Surrogate-model predictions

According to estimated r2SCAN+rVV10, a HfRu(100)/Gd2Ti2O7(100) junction (remark: this method failed a lab check: work of separation) has a work of separation of 2.38 J m⁻².
According to estimated r2SCAN+rVV10, Im-3m Na(110) on R3m MoS2(0001) (remark: this method failed a lab check: work of separation) has a work of separation of 0.85 J m⁻².
At the estimated r2SCAN+rVV10 level, a TaAs2(20-1)/Hf2Si(001) junction shows a work of separation of 3.73 J m⁻².
According to estimated r2SCAN+rVV10, the interface between Cu(111) and CaCO3(10−14) (remark: this method failed a lab check: a work of adhesion's change between two substrates) has a work of separation of 0.63 J m⁻².
At the estimated r2SCAN+rVV10 level, P63mc ZnO(11-20) on P21/c LaTaO4(100) shows a work of separation of 1.07 J m⁻².
According to estimated r2SCAN+rVV10, a KCl(100)/BeF2(10-11) junction has a work of separation of 0.44 J m⁻².
At the estimated r2SCAN+rVV10 level, a WB2(0001)/Cr3Si(110) junction shows a work of separation of 5.76 J m⁻².
According to estimated r2SCAN+rVV10, Pm-3m LaMg(100) on Pa-3 PtAs2(100) (remark: this method failed a lab check: work of separation) has a work of separation of 2.66 J m⁻².
According to estimated r2SCAN+rVV10, a Na(110)/TaS2(0001) junction has a work of separation of 1.77 J m⁻².
According to estimated r2SCAN+rVV10, a TaO2(100)/Mg2Sn(111) junction (remark: this method failed a lab check: work of separation) has a work of separation of 1.01 J m⁻².
According to estimated r2SCAN+rVV10, Pnma Sn2S3(101) on F-43m GaP(110) has a work of separation of 0.36 J m⁻².
According to estimated r2SCAN+rVV10, an In(110)/BiO2(11-1) junction (remark: this method failed a lab check: work of separation) has a work of separation of 2.49 J m⁻².
According to estimated r2SCAN+rVV10, a NbB2(10-11)/CuMnAs(001) junction has a work of separation of 3.06 J m⁻².
According to estimated r2SCAN+rVV10, the interface between TiAl(101) and CaWO4(001) (remark: this method failed a lab check: a work of adhesion's change between two substrates) has a work of separation of 1.44 J m⁻².
At the estimated r2SCAN+rVV10 level, a Nb4O5(101)/TcP3(100) junction (remark: this method failed a lab check: work of separation) shows a work of separation of 1.65 J m⁻².
At the estimated r2SCAN+rVV10 level, the interface between La(001) and MgTiO3(0001) (remark: this method failed a lab check: a work of adhesion's change between two substrates) shows a work of separation of 1.41 J m⁻².
At the estimated r2SCAN+rVV10 level, an YZn(110)/Ir3Ge7(110) junction shows a work of separation of 2.95 J m⁻².
At the estimated r2SCAN+rVV10 level, a MgAu(110)/TiO2(101) [I41/amd] junction (remark: this method failed a lab check: work of separation) shows a work of separation of 0.98 J m⁻².
According to estimated r2SCAN+rVV10, a Pt3Si(110)/Ni5Ge3(100) junction has a work of separation of 3.34 J m⁻².
At the estimated r2SCAN+rVV10 level, a TaO2(100)/Ni3C(01-12) junction shows a work of separation of 1.74 J m⁻².
According to estimated r2SCAN+rVV10, Pm-3m ZrRu(110) on C2/c GdNbO4(110) (remark: this method failed a lab check: work of separation) has a work of separation of 1.95 J m⁻².
According to estimated r2SCAN+rVV10, a Co2MnSn(111)/Ba2Bi2O5(10-1) junction (remark: this method failed a lab check: work of separation) has a work of separation of 1.7 J m⁻².
At the estimated r2SCAN+rVV10 level, Pm-3m YbHg(111) on P63/mmc Ta2GaC(0001) shows a work of separation of 2.59 J m⁻².
According to estimated r2SCAN+rVV10, a V8N(100)/CaO2H2(0001) junction (remark: this method failed a lab check: work of separation) has a work of separation of 0.83 J m⁻².